# Output of a DFT surrogate for materials that may not exist (not simulated directly)

ML-r²SCAN run on SrW2Al20 in Fd-3m finished: vibrational free energy at 50 K = 42.6 meV per atom